# Surrogate-model predictions for materials that may not exist (not first-principles results)

| Compound | Symmetry | Case | Theory | Result |
|---|---|---|---|---|
| SnP2H18C16N6 | I-4 | - | ML-HSE06 | estimated band gap 4.70 eV |
| RhSr4SeF10 | P6_3mc | - | ML-r²SCAN | hole mass 12.0 m_e |
| La3CoGa11 intermetallic | P4/mmm | - | ML-r²SCAN | shear modulus 48.0 GPa |
| Ca3ZrTi2C3O15 | C2/c | (110) surface | ML-r²SCAN | ionization potential 6.72 eV |